Surrogate-model predictions

| Crystal | Theory | Work of separation [J/m^2] |
|---|---|---|
| MgAu(110) with a PtSn₂(110) overlayer | ML-predicted r2SCAN+rVV10 | 1.69 |